# Machine-learning estimates for materials that may not exist (not first-principles results)

Crystal, Space group, System, Functional, Remark, Result
C₆H₁₀O₃, P3₂, temperature: 300, ML-DFT-r2SCAN, -, mean lattice thermal conductivity with one isotope of each element at 300 K by the Boltzmann equation in r2SCAN 1.35 W/(m K)
Tm₉Al₂₀In₃O₄₈, Cm, -, ML-DFT-r2SCAN, -, mean linear thermal expansion at 300 K 5.2 ppm/K
Ag2PtMoSe6, P-1, -, ML-r2SCAN+rVV10, -, predicted band gap 0.00 eV
melt-quenched amorphous 24.1Al₂O₃–21.9Ga₂O₃–29.2SnO₂–24.8ZrO₂ (mol%), -, -, ML-DFT-r2SCAN, a learned potential made the glass, static dielectric constant 12.9
amorphous Si91Al9 oxynitride with 42% N, -, -, ML-r2SCAN+rVV10, a learned potential made the glass, formation energy -2.07 eV/atom
In₃O₄, Pmn2₁, -, ML-DFT-r2SCAN, -, plasma energy in r2SCAN 2.96 eV
PtAg₂Au₆, C2/m, -, ML-DFT-r2SCAN, -, predicted band gap 0.00 eV
melt-quenched amorphous Al₀.₇₅Ta₀.₂₅O₀.₉₁₂N₀.₅₅₉, -, -, ML-r2SCAN+rVV10, a learned potential made the glass, formation energy -2.42 eV/atom
CaF₂, P6̄2m, -, ML-r2SCAN+rVV10, without LO-TO splitting, highest zone-center phonon frequency 422 cm⁻¹
Y₃Mn₄Si₆, Cmmm, -, ML-DFT-r2SCAN, -, predicted band gap 0.00 eV
RhAlS3, P21/m, -, ML-r2SCAN+rVV10, -, shear modulus 27.7 GPa
Y₂AuRh, Cm, -, ML-DFT-r2SCAN, -, shear modulus 29.0 GPa